Neural-network predictions for real and hypothetical materials

Q: What does ML-r²SCAN+rVV10 give for CaMg2BiP [P3m1] (remark: without LO-TO splitting)?
A: The ω_max(Γ) is 303 cm-1.

Task: estimate the ML-HSE06 + spin-orbit coupling result for the junction between In0.25Al0.75As0.125P0.875 and AlAs0.3125P0.625Sb0.0625, coherently strained to (110)-oriented Ge (remark: this method failed a lab check).
Answer: valence band step from AlAs0.3125P0.625Sb0.0625 to In0.25Al0.75As0.125P0.875 -0.21 eV